# Machine-learning estimates for known or invented materials (not simulated directly)

Compound, Method, Remark, Interface separation energy [J/m^2]
NaScO2 (0001) [R-3m] on an YSi2 (001) [I4_1/amd] substrate, ML-r²SCAN+rVV10, this method failed a lab check, 0.43
Au (111) [Fm-3m] on a LaMg (100) [Pm-3m] substrate, ML-r²SCAN+rVV10, this method failed a lab check, 3.03
P63/mmc Li3As(10-10) on R-3m NaLuS2(0001), ML-r²SCAN+rVV10, this method failed a lab check, 0.86
"ZnGa2Te4 (100) [I-4] on a HfMo2 (100) [Fd-3m] substrate, lattice match 2", ML-r²SCAN+rVV10, this method failed a lab check, 2.59
NiSb2 (101) [Pnnm] on a Cu2SiSe3 (010) [Cc] substrate, ML-r²SCAN+rVV10, this method failed a lab check, 0.72
ZrMo2 (111) [Fd-3m] on a Xe (111) [Fm-3m] substrate, ML-r²SCAN+rVV10, this method failed a lab check, 0.31
Zr (10-11) [P6_3/mmc] on a GeO2 (100) [P4_2/mnm] substrate, ML-r²SCAN+rVV10, this method failed a lab check, 5.16
CaCl2 (010) [Pnnm] on a BeTe (110) [F-43m] substrate, ML-r²SCAN+rVV10, this method failed a lab check, 0.49
"I4/mmm Pt2Si(112) on P63/mmc Mg(10-10), fit 2", ML-r²SCAN+rVV10, this method failed a lab check, 2.67
P-4m2 AlInP2(112) [zincblende (110)] on P-43m Cu3VSe4(110), ML-r²SCAN+rVV10, this method failed a lab check, 0.94
LaZn (100) [Pm-3m] on a CuInS2 (101) [I-42d] substrate, ML-r²SCAN+rVV10, this method failed a lab check, 2.62
I4/m Ga2Te5(100) on Cmce KO(110), ML-r²SCAN+rVV10, this method failed a lab check, 0.33